Rough figures, taken from calculations and perturbed at random

[approximate HSE06] baddeleyite-type HfO2, nearest-neighbour pair of Ti at a site normally held by Hf and Sc occupying one Hf site: binding energy for Sc_Hf(-1) + Ti_Hf(0) → Sc_Hf–Ti_Hf(-1) = 0.39 eV
[approximate HSE06] wurtzite ZnO, In at a site normally held by Zn immediately neighbouring the H interstitial: binding energy (positive if they attract) (In_Zn(+1) + H_i(+1) + 2 e⁻ → In_Zn–H_i(0)) = -0.36 eV
[approximate HSE06] 2H-WSe2 (P63/mmc), Re at a site normally held by W directly beside substitutional Cl on the Se site (remark: the donor level of Re_W is probably too deep): binding energy of the pair in charge state +2 = -0.37 eV
[approximate HSE06] wurtzite GaN, interstitial H next to interstitial N: equilibrium binding energy at the conduction band's bottom = 2.07 eV
[approximate HSE06] HfZrO4 (Pc), single Ga atom replacing Hf and Al on the Zr sublattice side by side, an ordered alloy (remark: the host may rearrange around Al_Zr–Ga_Hf(0)): binding energy of the neutral pair = 1.18 eV
[approximate HSE06] low quartz (SiO2), Zr_Si-V_O complex: association energy for Zr_Si(-1) + v_O(0) → Zr_Si–v_O(-1) = 0.99 eV
[approximate HSE06] α-Al2O3, nearest-neighbor pair of an Y atom occupying an Al site and La at an Al site (remark: some electrons of La_Al–Y_Al(-2) may be the host's own): charge-conserving binding energy for La_Al(0) + Y_Al(0) + 2 e⁻ → La_Al–Y_Al(-2) = 0.49 eV
[approximate HSE06] monoclinic ZrO2 (P21/c), Nb replacing a Zr atom beside La at a Zr site: association energy for La_Zr(-1) + Nb_Zr(-1) → La_Zr–Nb_Zr(-2) = -0.46 eV